LaAl0.25Sc0.75O3/PbTiO3 on SrTiO3(001) / an ML model of a dielectric-dependent hybrid + spin-orbit coupling (remark: this method failed a lab check) / band offset VBM(LaAl0.25Sc0.75O3) − VBM(PbTiO3) -1.11 eV
orthorhombic ordered In0.5Ga0.5N (space group Pmc2_1, no. 26), C at the N position (C_N) / ML-HSE06 (remark: further charges may be stable) / charge-state transition level (0/-) referenced to the VBM 0.70 eV
orthorhombic lanthanum actinium selenide (LaAcSe3) (space group Pnma, no. 62) / ML-r²SCAN (remark: without LO-TO splitting) / top zone-centre optical mode 196 cm⁻¹
Si (111)–MoNi4 interface / ML-r²SCAN / interfacial energy γ -0.95 J m-2
a-ZnGaS (atomic ratio Zn:Ga:S = 51:13:36) / ML-r2SCAN with HSE06's shift (remark: a learned potential made the glass; this method failed a lab check) / predicted Tauc band gap 1.94 eV
tetragonal Sr4As2S (space group I-42d, no. 122) / ML-r²SCAN / hole mass 0.80 m0
monoclinic Ga6Fe6Ni2TeSe19 (space group P2_1/c, no. 14) / ML-HSE06 / predicted band-gap energy 1.42 eV
rhombohedral ordered MgSe0.5S0.5 (space group R-3m, no. 166), Cu at the Mg position (Cu_Mg) / an ML model of the study of a defect (r2SCAN, against HSE06's band edges, with one trapped carrier's self-interaction removed) (remark: further charges may be stable) / defect formation energy (DFE) with EF at the center of the band gap, under defect-favoring growth conditions 0.62 eV
a-Pb–Zr–Na–Bi–O (28.4 at.% Pb, 7.5 at.% Zr, 6.1 at.% Na, 4.7 at.% Bi and 53.4 at.% O) / ML-r²SCAN (remark: a learned potential made the glass) / static k value 19.6
a-Al–Sr–Mg–Ge–O (23.4 at.% Al, 7.5 at.% Sr, 6.3 at.% Mg, 4.6 at.% Ge and 58.2 at.% O) / an ML model of a learned potential / mass density (ρ) 3.33 g cm⁻³
Si0.7Ta0.3O2.15/MoS2 monolayer gate stack / ML-r2SCAN with hybrid band edges (remark: a learned potential made the glass; this method failed a lab check) / conduction band offset (CBO, Si0.7Ta0.3O2.15 relative to MoS2) 1.85 eV
tetragonal potassium barium indium oxide (KBa2InO4) (space group P4/mmm, no. 123) / ML-r²SCAN / bulk modulus B 72 GPa
TiS3 monolayer contacted by Cu (110) / ML-r2SCAN+rVV10 with HSE06 band edges (remark: this method failed a lab check) / n-type Schottky barrier height 0.20 eV
Zn3SbSe2 (space group Cmc21), (310) surface / ML-r²SCAN / work function Φ 5.20 eV
a-Ta–Sc–O (24.7 at.% Ta, 5.4 at.% Sc and 69.9 at.% O) / ML-r²SCAN (remark: a learned potential made the glass) / static k value 18.7
cubic copper aluminum arsenide (CuAl15As16) (space group I-43m, no. 217) / ML-HSE06 / predicted band-gap energy 0.00 eV
β-(In0.125Ga0.875)2O3/β-Al1.25In0.5Ga0.25O3 heterojunction, coherently strained to (−201)-oriented β-Al1.25In0.5Ga0.25O3 / an ML model of a dielectric-dependent hybrid + spin-orbit coupling (remark: this method failed a lab check) / band offset VBM(β-In0.25Ga1.75O3) − VBM(β-Al1.25In0.5Ga0.25O3) 0.06 eV
trigonal GeRuSiO6 (space group P-31m, no. 162), O diffusion via vacancies, ion charge: -2, path: the easiest / ML-HSE06 on a learned potential's paths / migration barrier 1.72 eV
CaMnCu2As3 (space group Cmcm) / ML-r²SCAN / formation energy -0.52 eV per atom
GeSe (space group Pnma), N on Se's site / ML-HSE06 (remark: further charges may be stable) / charge-state transition level (0/-) referenced to the VBM 0.13 eV
triclinic Fe4C13O12S4 (space group P-1, no. 2) / ML-r2SCAN+rVV10 / static dielectric constant ε0 4.39
tetragonal MgAl2GeP4 (space group I-4, no. 82), temperature: 300 / ML-r2SCAN+rVV10 / isotropic average of the lattice thermal conductivity tensor at 300 K without isotopic disorder (phonon Boltzmann equation, r2SCAN meta-GGA) 34 W m-1 K-1
tetragonal zirconium scandium titanium nitride (Zr2Sc11Ti9N13) (space group P-4m2, no. 115), neutral N vacancy (V_N), under nitrogen-rich conditions / ML-r²SCAN / formation enthalpy 4.29 eV
La2Co14B (space group P42/mnm), (210) surface / ML-r²SCAN / work function Φ 3.65 eV
Ti5O9 (space group P-1) / ML-HSE06 / predicted band-gap energy 1.24 eV
monolayer BiOBr on VTe2 / ML-r2SCAN+rVV10 / unrelaxed separation energy per unit area 0.23 J m-2
cubic praseodymium oxide (Pr2O3) (space group Ia-3, no. 206), neutral Pr vacancy (V_Pr), under praseodymium-rich conditions / ML-r²SCAN / formation enthalpy 13.05 eV
CaLaAl (space group P63/mmc) / ML-r²SCAN / plasma energy 1.00 eV
Mg$_{2}$Cd$_{3}$Se$_{5}$ (space group I$\bar{4}$m2), samarium-for-magnesium substitution, Δμ at the growth limit of lowest defect ΔH$_{f}$ / ML-r2SCAN+rVV10 with HSE06 band edges (remark: further charges may be stable) / midgap formation energy 0.60 eV
a-Si–Ta–Y–Al–O (13.3 at.% Si, 12 at.% Ta, 5.9 at.% Y, 1.3 at.% Al and 67.5 at.% O) / ML-r²SCAN (remark: a learned potential made the glass) / predicted energy gap including band tails 3.98 eV
monoclinic intermetallic HoPdZn6 (space group C2/m, no. 12) / ML-r²SCAN (remark: 4f levels left out) / predicted band-gap energy 0.00 eV
CrNi5 (space group P-62m) / ML-r²SCAN / formation energy 0.06 eV per atom